Estimates from a network trained on simulations for possibly hypothetical materials (not calculations)

[ML-r²SCAN+rVV10] CsBaCaH3S [I4mm]: mh* = 1.39 m0
[ML-r²SCAN+rVV10] P-3m1 TiSe2(0001) on R-3m Sb2Te3(0001) (remark: this method failed a lab check): separation work = 0.29 J/m^2
[ML-r²SCAN+rVV10] Zn4LuLa3As4O4 [P4/nmm]: isotope-pure κph at room temperature, averaged over directions (BTE, r2SCAN) = 4.9 W/m-K
[ML-DFT-r2SCAN] Sr2YNi7Sb3Pd9 [P-1]: estimated electronic band gap = 0.00 eV
[ML-r²SCAN+rVV10] (TeO2)0.585(La2O3)0.22(ZrO2)0.195 glass (remark: a learned potential made the glass): mass density = 5.63 g cm⁻³
[ML-DFT-r2SCAN] La3AsO [Pm-3m]: ΔHf = -1.81 eV/atom
[ML-r²SCAN with HSE06's shift] Si0.41B0.24Al0.18La0.17ON0.47 glass (remark: a learned potential made the glass; this method failed a lab check): estimated optical band gap Eg from the Tauc plot = 5.04 eV
[ML-DFT-r2SCAN] Al2Co9Ir intermetallic [Cm] (remark: without LO-TO splitting): highest Γ-point phonon frequency = 350 cm⁻¹